Estimated by a model fitted to DFT

According to estimated HSE06, a nearest-neighbor F_C–Mg_Si pair in 4H-SiC [P6₃mc, #186] (remark: shallow levels aren't counted) has a charge-state transition level (0/+) referenced to the VBM of 1.83 eV. According to ML-estimated HSE06, Sn on Hf's site next to Ta on Hf's site in HfO2 [Pca21] has a pairing energy (positive means attraction) for Sn_Hf²⁻ + Ta_Hf⁻ ⇌ (Sn_Hf–Ta_Hf)³⁻ of -0.05 eV.